Surrogate-model predictions

| crystal | space group | case | method | result |
|---|---|---|---|---|
| MgO | - | (K(Mg) + Cd(Mg)) complex | ML-predicted DFT-HSE06 | binding energy (positive if they attract) (Cd_Mg(+1) + K_Mg(-1) → Cd_Mg–K_Mg(0)) 0.61 eV |
| fluorite-type CoSi2 | Fm-3m | vacancy-mediated In diffusion on the Si sublattice | ML-estimated DFT-r2SCAN | migration barrier 2.2 eV |
| alpha-quartz SiO2 | P3221 | P on Si's site next to Sr on Si's site | ML-estimated DFT-HSE06 | binding energy (positive if they attract) (between neutral defects) 5.93 eV |
| Ge | - | vacancy-mediated Cd diffusion on the Ge sublattice, 2- charge state | ML-predicted DFT-r2SCAN | migration barrier 1.17 eV |
| h-BN | P63/mmc | As on B's site next to Fe on B's site | surrogate DFT-HSE06 | binding energy (positive if they attract) (between neutral defects) 0.93 eV |
| β-Si3N4 | - | (Mg(Si) + C(N)) complex | ML-predicted DFT-HSE06 | binding energy (positive if they attract) (Fermi level at the valence band's top) 2.73 eV |
| β-Ga2O3 | C2/m | interstitial Sb (Sb(i)) diffusion, 1- charge state | estimated DFT-r2SCAN | migration barrier 0.55 eV |
| GaN | - | (Y(Ga) + Si(Ga)) complex | estimated DFT-HSE06 | binding energy (positive if they attract) (Fermi level at the valence band's top) 0.14 eV |